# Properties predicted by machine learning for known or invented materials (not first-principles results)

With ML-r²SCAN, we obtain for In$_4$Cu$_7$NiAu$_{28}$ (P-43m) a plasmonic quality −ε1/ε2 at 633 nm of 1.22.
With ML-r²SCAN, we obtain for Sr$_3$LaMg$_6$Al$_3$S$_5$ (Immm) a plasmonic quality −ε1/ε2 at 633 nm of 0.02.